The numbers that follow are not calculations or measurements: all are machine-learned estimates of what the specified method would give. Some random noise has been added.

The ML-HSE number for the defect-defect binding energy of substitutional Sr on the Mo site next to one C atom in place of a host Se atom in 1L MoSe2 (remark: all defects neutral) is 1.26 eV.
Next is a C–Sc defect pair (C$_{i}$–Sc$_{i}$) in 2H-WS$_2$, where ML-HSE puts the complex binding energy (positive = bound) for neutral defects at 0.38 eV.
The ML-HSE number for the pairing energy (neutral defects, positive = bound) of the C–Cl complex (C_{N}–Cl_{i}) in h-boron nitride (P63/mmc) is 2.45 eV.
The value we adopt for the ML-HSE Eb (isolated defects minus complex) for neutral pair from neutral constituents of Zr in an interstitial position adjacent to a substitutional Sn impurity at the Al site (Zr(i)–Sn(Al)) in corundum (Al2O3) is 1.4 eV.
Q: What is the ML-HSE Eb for neutral pair from neutral constituents (positive means attraction) for copper substituting for titanium paired with antimony substituting for oxygen in anatase titanium(IV) oxide (I4_1/amd)? A: 4.7 eV.
